Estimated by a model fitted to DFT

ML-predicted hybrid DFT (HSE06) run on monoclinic HfO2, interstitial N atom paired with a Be-on-Hf substitution (N_{i}–Be_{Hf}) finished: complex binding energy for Be_{Hf}′ + N_{i}^{••} -> (Be_{Hf}–N_{i})^{•} (> 0 is attractive) = 3.72 eV